Surrogate-model predictions

At the ML-predicted r²SCAN+rVV10 level, P21/m TaSe3(001) on Pm-3m CoGa(110) shows an ideal work of separation (W_sep) of 1.13 J/m2.
At the ML-predicted r²SCAN+rVV10 level, VB₂(101̄1) grown on RbTmS₂(0001) (remark: this method failed a lab check: work of separation) shows an ideal work of separation (W_sep) of 0.39 J/m2.